{"compound": "PbSiTeO6", "space_group": "P312", "method": "ML-r2SCAN0", "static relative permittivity": 15.4}
{"compound": "a-Se-Sb-Hf (38 at.% Sb and 17 at.% Hf, balance Se)", "method": "ML-r2SCAN+rVV10", "remark": "a learned potential made the glass", "formation energy per atom (E_form) [eV/atom]": -0.54}
{"compound": "PbTi0.5Ge0.5O3/YGaO3 on SrTiO3(001)", "method": "an ML model of a dielectric-dependent hybrid+SOC", "remark": "this method failed a lab check", "barrier height for electrons going from PbTi0.5Ge0.5O3 to YGaO3 [eV]": 1.66}
{"compound": "amorphous Tm2O3 on GaSb", "method": "ML-r2SCAN with hybrid band edges", "remark": "a learned potential made the glass; this method failed a lab check; 4f levels left out", "conduction band discontinuity (Tm2O3 relative to GaSb) [eV]": 2.13}